crystal, symmetry, method, remark, result
Fm-3m ScN(100) covered by Pm-3m Ni3Ge(100), -, ML-r2SCAN+rVV10 with HSE06 band edges, this method failed a lab check, electron barrier 0.09 eV
RuTiGe2, P4/nmm, ML-r2SCAN meta-GGA, -, mean linear thermal expansion at 300 K 10.2 ppm/K